ML estimates for possibly hypothetical materials (not simulated directly).

1. Ag6PbBr8 (Fm-3m, cubic), T/K = 300: ML-r2SCAN+rVV10 isotopically pure lattice thermal conductivity 0.39 W/m-K
2. Ba6DyAl8BiPd (P-1): ML-r2SCAN meta-GGA E_form -0.47 eV per atom
3. Ni2ZnAs2 (P6_3mc, hexagonal): ML-r2SCAN+rVV10 (remark: without LO-TO splitting) highest-frequency Γ mode without LO–TO splitting 276 cm⁻¹
4. Ba2CaTeO6 (P2_1/c, monoclinic), V_O center: ML-r2SCAN with HSE06 band edges (remark: further charges may be stable) ε(+/0) − Ev 2.36 eV